Machine-learning estimates, not calculations

formula  space group  case  functional  remark  result
zircon-type hafnium(IV) silicate  -  carbon hopping between interstitial positions, q=+2  ML-HSE06  -  migration barrier 1.92 eV
4H-carborundum  -  Li_C–P_Si pair  ML-HSE06  shallow levels aren't counted  (0/1+) CTL above the VBM 0.96 eV
2H-tungsten(IV) selenide  -  In_W–Si_Se pair  estimated HSE06  shallow levels aren't counted  (2-/1-) CTL above the VBM 0.82 eV
θ-aluminum(III) oxide  C2/m  Be_Al–Br_O pair  surrogate HSE06  shallow levels aren't counted  (0/1+) CTL above the VBM 1.04 eV
monoclinic hafnium(IV) oxide  -  Sc_Hf–Nᵢ pair  estimated HSE06  shallow levels aren't counted  (0/1+) CTL above the VBM 2.31 eV
α-quartz SiO2  P3221  interstitial F next to interstitial N  estimated HSE06  -  binding energy for Fᵢ¹⁻ + Nᵢ¹⁺ -> (Fᵢ–Nᵢ)⁰ (positive if bound) 2.6 eV
β-gallium sesquioxide  -  C_O–Fe_Ga pair  estimated HSE06  -  binding energy for EF at the CBM (positive if bound) -0.47 eV
diamond cubic elemental silicon  Fd3̄m  Mg_Si–Siᵢ pair  surrogate HSE06  shallow levels aren't counted  (1+/2+) CTL above the VBM 0.53 eV
wurtzite gallium mononitride  -  Y_Ga–V_N pair  surrogate HSE06  shallow levels aren't counted  (0/1+) CTL above the VBM 2.7 eV
hexagonal boron nitride  -  C_B–F_N pair  estimated HSE06  -  binding energy for neutral defects (positive if bound) 1.63 eV
MgO  Fm-3m  S on O's site next to Ti on Mg's site  ML-estimated HSE06  -  binding energy for S_O⁰ + Ti_Mg¹⁺ -> (S_O–Ti_Mg)¹⁺ (positive if bound) 0.36 eV
wurtzite aluminium nitride  P6₃mc  Mn_Al–Oᵢ pair  estimated HSE06  shallow levels aren't counted  (0/1+) CTL above the VBM 1.12 eV
bixbyite scandium sesquioxide  -  Al_Sc–Mn_Sc pair  ML-estimated HSE06  -  binding energy for neutral defects (positive if bound) 0.18 eV
alpha-tin(II) oxide  -  In_Sn–Si_O pair  ML-HSE06  -  binding energy for In_Sn¹⁻ + Si_O⁴⁺ + h⁺ -> (In_Sn–Si_O)⁴⁺ (positive if bound) 1.63 eV
rhombohedral lithium metatantalate  -  hydrogen hopping between interstitial positions, q=-1  ML-estimated r2SCAN  -  migration barrier 0.74 eV
zinc-blende SiGe  F-43m  F on Si's site next to Sn on Ge's site, an ordered alloy  ML-estimated HSE06  -  binding energy for F_Si²⁺ + Sn_Ge⁰ -> (F_Si–Sn_Ge)²⁺ (positive if bound) 0.59 eV